About these data: all values are estimated by a machine-learned model of the named method and are neither calculated nor measured. Some random noise has been added.

Using estimated r2SCAN, we find that the relaxed work of separation (impurity left on the energetically preferred surface) for an interface holding B impurities at 1.2e15 cm⁻² between Zn(0001) and Li2O(110) (antifluorite structure) (remark: not checked against measurements) is 0.8 J/m².
In this work, the impurity-modified work of separation for the Pb(001)/NiSi(111) (MnP structure) boundary decorated with 0.56 ML of F (remark: not checked against measurements) at the estimated r2SCAN level is 0.7 J/m².
Within the estimated r2SCAN approximation, the work of separation after relaxation for B-ended ScB2(11-21) (aluminium diboride structure) coated with W(110), with H at a coverage of 0.25 ML at the boundary (remark: not checked against measurements) takes the value 4.0 J/m2.
For reference, the estimated r2SCAN work of separation after relaxation for Ir(111) on fluorite-type CeO2(111) with B at a dose of 5.6e14 cm^-2 trapped beneath the film (remark: not checked against measurements) is 2.1 J/m².
Based on estimated r2SCAN, the separation energy per unit area (after relaxation, impurity kept on the side that minimizes the energy) for the Cu(111)/MgB2(10-11) (aluminium diboride structure) boundary decorated with an amount of S equivalent to 0.50 ML (remark: not checked against measurements) is estimated at about 1.19 J/m2.
Q: What is the estimated r2SCAN film-substrate work of separation (including relaxation, with the impurity remaining on the surface where it is more stable) for the Hf(0001)-on-FeSi-type CoSi(001) interface carrying N at 1/2 monolayer coverage (remark: not checked against measurements)? A: 3.3 J/m².
Property: relaxed work of separation (impurity left on the energetically preferred surface); system: the Mo(110)-on-rhombohedral perovskite-type LaAlO3(10-14) interface carrying Zr at a coverage of 0.42 ML (remark: not checked against measurements); estimated r2SCAN value: 1.47 J/m2.
The value we adopt for the estimated r2SCAN relaxed film-substrate work of separation of Cu(111) on Ta-ended tungsten carbide-type TaN(0001) with 1.2e15 Zr atoms per square centimetre trapped beneath the film (remark: not checked against measurements) is about 2.95 J/m2.
Estimated r2SCAN | W(110) in contact with tetragonal zirconia-type ZrO2(101) across an interface containing H at an areal density of 7.3 nm^-2 (remark: not checked against measurements) | relaxed separation work (lower of the values for leaving the impurity on the film or on the substrate) | 0.8 J/m2
Estimated r2SCAN+rVV10 relaxed separation work for Pt(111) on andalusite-type Al2SiO5(001) with 4.9e14 S atoms per square centimetre between them (remark: this method failed a lab check: a work of adhesion's change between two substrates): 0.5 J/m².
The estimated r2SCAN number for the relaxed adhesion energy (work per area to split the interface, minimized over which surface keeps the impurity) of an overlayer of Ni(111) on ZrSiO4(101) (zircon structure) with a sheet density of 1.0e15 O atoms per cm² at the buried interface (remark: not checked against measurements) is 0.4 J/m².
Within estimated r2SCAN+rVV10, the relaxed separation energy per unit area for an overlayer of Cr(110) on B-type pentoxide-type Ta2O5(111) with F at an areal density of 14.0 nm^-2 at the buried interface (remark: this method failed a lab check: a work of adhesion's change between two substrates) comes to 0.4 J/m2.
Entry for Pd(111)/ζ-Fe2N-type Mo2C(101) with B at a coverage of 0.14 ML between film and substrate (remark: this method has passed no lab check, and failed one on pairs that react): estimated r2SCAN+rVV10 work of adhesion (energy per area to part the interface into relaxed surfaces, leaving the impurity where the energy is lower) = 4.0 J/m2.
Here the impurity-modified work of separation for the Nb(110)/fluorite-type BaF2(110) boundary decorated with C at a dose of 3.7e14 cm^-2 (remark: not checked against measurements) is given by estimated r2SCAN as about 0.34 J/m2.
Turning to a film of Y(0001) on α-MoB-type MoB(112) with Al at 6.9 atoms per nm² at the interface (remark: not checked against measurements), the estimated r2SCAN work of separation amounts to 2.9 J/m².
For Ga(010) bonded to Nb2O5(111) (B-type pentoxide structure) with a sheet density of 5.0e14 F atoms per cm² in between (remark: this method failed a lab check: a work of adhesion's change between two substrates), we find the estimated r2SCAN+rVV10 work of separation (relaxed, with the impurity staying on whichever surface gives the lower energy) to be 0.8 J/m2.
If estimated r2SCAN+rVV10 is used for an overlayer of TiN(001) on HfC(001) (rock salt structure) with 7.0e14 atoms/cm² of B at the buried interface (remark: this method has passed no lab check, and failed one on pairs that react), the resulting work of adhesion (energy per area to part the interface into relaxed surfaces, leaving the impurity where the energy is lower) is 2.19 J/m2.
Result for Ir(111) on La2O3(0001) (A-type sesquioxide structure) with B at an areal density of 7.5 nm^-2 trapped beneath the film (remark: not checked against measurements), estimated r2SCAN level, relaxed separation energy per unit area: 2.08 J/m².
